* largely disordered NiBi–HfSiO4 interface, with 4.5 O/nm² at the interface: ML-r²SCAN (remark: a learned potential made the glass) unrelaxed interfacial separation energy per unit area 1.06 J m-2
* largely disordered AlIn–ZrO2 interface: ML-r²SCAN (remark: a learned potential made the glass) unrelaxed interfacial separation energy per unit area 1.63 J m-2
* Zr3Hf–Al2O3 interface, with 4.5 O/nm² at the interface: ML-r²SCAN (remark: a learned potential made the glass) unrelaxed interfacial separation energy per unit area 2.88 J m-2
* ReRh on amorphous HfO2: ML-r²SCAN (remark: a learned potential made the glass) unrelaxed interfacial separation energy per unit area 1.93 J m-2
* Pb3Pt–Al2O3 interface, with 7 O/nm² at the interface: ML-r²SCAN (remark: a learned potential made the glass) unrelaxed interfacial separation energy per unit area 2.07 J m-2
* Ir3Ta–HfO2 interface: ML-r²SCAN (remark: a learned potential made the glass) unrelaxed interfacial separation energy per unit area 2.60 J m-2
* crystalline HfReC2–HfO2 interface, with 7 O/nm² at the interface: ML-r²SCAN (remark: a learned potential made the glass) unrelaxed interfacial separation energy per unit area 2.96 J m-2
* Re–HfO2 interface: ML-r²SCAN (remark: a learned potential made the glass) unrelaxed interfacial separation energy per unit area 2.69 J m-2